Al2Au (0 0 1) (space group I4/mmm) by ML-RPBE -> DFT-RPBE CO adsorption energy -0.37 eV